# Estimates from a network trained on simulations

crystal; space group; case; functional; remark; result
Nd3Be2P4N11; Fmm2, orthorhombic; -; ML-DFT-HSE06; 4f levels left out; predicted energy gap 3.62 eV
VZr2O5; Pnma, orthorhombic; paired Zr-on-V and V-on-Zr antisites, charge: 0; ML-r2SCAN+U; -; formation energy of a pair of neighbouring anti-site defects 1.32 eV
β-Al0.25Ga1.75O3/β-In2O3 on β-Ga2O3(−201); -; -; an ML model of a dielectric-dependent hybrid + spin-orbit coupling; this method failed a lab check; conduction band step from β-Al0.25Ga1.75O3 to β-In2O3 -1.17 eV
CaAlF5; C2/c, monoclinic; H(i) center, under the most favorable growth conditions for the defect; ML-r2SCAN with HSE06 band edges; further charges may be stable; formation energy with the Fermi level at midgap 1.48 eV
AuRhS2; R-3m, rhombohedral; -; ML-DFT-HSE06; -; ε∞ 10.1
Pt3Te4 contact on GaN(000-1); -; -; ML-DFT-r2SCAN; -; interfacial energy per unit area (γ_int) 1.51 J/m2
Cu2B2SeS3; C2; N on Se's site; ML-r2SCAN with HSE06 band edges; further charges may be stable; E(0/-) - E_VBM 0.10 eV
I-42d AgGaSe2(110) on P-3m1 BaMg2Sb2(10-11); -; -; ML-r2SCAN+rVV10 with HSE06 band edges; -; valence band step from BaMg2Sb2 to AgGaSe2 -0.81 eV